## Hf10As10S18O27 (#143)
ML-HSE06 results
predicted direct gap E_g^dir: 2.8 eV

## K7RbU8Ge4Se24 (R-3m)
ML-HSE06 results
predicted direct gap E_g^dir: 1.2 eV

## Cd2H10C3Se2N2 (P312)
ML-r2SCAN+rVV10 results
predicted direct gap E_g^dir: 2.9 eV

## C12H6N4 (#15)
ML-HSE06 results
predicted direct gap E_g^dir: 4.6 eV

## Au2P2S6 (#15)
ML-r²SCAN results
predicted direct gap E_g^dir: 1.2 eV

## CdSb2 (#96)
ML-revTPSS results
predicted direct gap E_g^dir: 0.8 eV

## CsScSnS4 (P21)
ML-r2SCAN+rVV10 results
predicted direct gap E_g^dir: 2.4 eV

## Li6AlN3 (#62)
ML-HSE06 results
predicted direct gap E_g^dir: 4.1 eV

## Tl2HgGeTe4 (#186)
ML-HSE06 results
predicted direct gap E_g^dir: 0.7 eV

## ordered SnTe0.5S0.5 (#26)
ML-r2SCAN+rVV10 results
predicted direct gap E_g^dir: 0.9 eV

## AgCuSeCl6 (#4)
ML-optB86b-vdW results
predicted direct gap E_g^dir: 0.7 eV

## strontium cyanate (#9)
ML-r²SCAN results
predicted direct gap E_g^dir: 4.7 eV

## AsTeO4Br (#2)
ML-HSE06 results
predicted direct gap E_g^dir: 4.0 eV

## KNbMo2Se6 (#147)
ML-HSE06 results
predicted direct gap E_g^dir: 1.3 eV

## Ba3TaNbCdO9 (#215)
ML-r²SCAN results
predicted direct gap E_g^dir: 3.8 eV

## C22H12Se4 (P21/c)
ML-HSE06 results
predicted direct gap E_g^dir: 2.6 eV

## Ba2ZnUO6 (#14)
ML-PBEsol results
predicted direct gap E_g^dir: 1.7 eV

## Dy2PbSeS2O4 (#147)
ML-r2SCANh results
remark: 4f levels left out
predicted direct gap E_g^dir: 2.7 eV

## BaFe2AgPS4O3 (#11)
ML-HSE06 results
predicted direct gap E_g^dir: 2.2 eV

## Li2BeTe2 (#72)
ML-HSE06 results
predicted direct gap E_g^dir: 3.0 eV

## ordered Zn0.5Cd0.5HfP2 (#17)
ML-HSE06 results
predicted direct gap E_g^dir: 1.1 eV

## C6H4BrBO2Pb (#15)
ML-HSE06 results
predicted direct gap E_g^dir: 4.0 eV

## Hf2N2Se (P63/mmc)
ML-HSE06 results
predicted direct gap E_g^dir: 2.7 eV

## Mg2Ta2MoO8 (#2)
ML-HSE06 results
predicted direct gap E_g^dir: 1.6 eV